a-Sn0.43Ga0.38In0.19O1.72 by ML-r²SCAN+rVV10 (remark: a learned potential made the glass) -> density 6.25 g/cc
a-Ti0.35Hf0.32Ta0.24Nb0.09O2.165 by ML-r²SCAN+rVV10 (remark: a learned potential made the glass) -> density 6.75 g/cc